ML estimates for possibly hypothetical materials

crystal & space group & system & theory & remark & acceptor ionization energy (0/1-) [eV] \\
\hline
BaSi₆ON₈ & Imm2, orthorhombic & B_N & ML-DD-RSH-CAM & further charges may be stable & 3.4 \\
Ga₄SbAs₃ & P4̄3m, cubic & Mg_Ga & ML-DD-RSH-CAM & further charges may be stable & 0.0 \\
NH4CsF2 & Pnma & O on F's site & ML-r2SCAN with HSE06 band edges & further charges may be stable & 4.0 \\
Er₃O₄Cl & Cmcm, orthorhombic & As_Cl & ML-DD-RSH-CAM & further charges may be stable; 4f levels left out & 4.2 \\
SbFeO₄ & I4₁/amd, tetragonal & Fe_Sb & ML-HSE06 hybrid DFT & further charges may be stable & 1.0 \\
Zr(SO₃)₂ & P1̄, triclinic & V_O & ML-HSE06 hybrid DFT & further charges may be stable & 3.9 \\
Yb₂WO₆ & P2/c, monoclinic & F_O & ML-r2SCAN with HSE06 band edges & further charges may be stable & 4.1 \\
Zn₂TeSe & P4̄m2, tetragonal & Li_Zn & ML-r2SCAN+rVV10 with HSE06 band edges & further charges may be stable & 0.0 \\
Cu2MgSiSe4 & Pmn21 & Co on Mg's site & ML-r2SCAN with HSE06 band edges & further charges may be stable & 1.5 \\
K₂MnTe₂ & Ibam, orthorhombic & F_Te & ML-DD-RSH-CAM & further charges may be stable & 2.8 \\
In(SeO₃)(OH) & P1̄, triclinic & F_O & ML-HSE06 hybrid DFT & further charges may be stable & 3.5 \\
PdGeTeS2 & C2/m & S on Te's site & ML-r2SCAN+rVV10 with HSE06 band edges & further charges may be stable & 1.7 \\